Neural-network predictions for materials that may not exist (not calculations):

## FeGa5Pd6 (Immm, orthorhombic)
ML-r2SCAN results
spin polarisation of current: 32 %

## Cl12In5Mn3 (P-62m, hexagonal)
ML-r2SCAN+U+rVV10 results
magnetisation: 0.008 T

## BaSb2Th (I4_1/amd, tetragonal)
ML-r2SCAN shifted to the HSE06 gap results
birefringence at long wavelengths: 0.231

## amorphous Ge14Sb12Se74
ML-r2SCAN+rVV10 results
remark: a learned potential made the glass
mean coordination: 2.4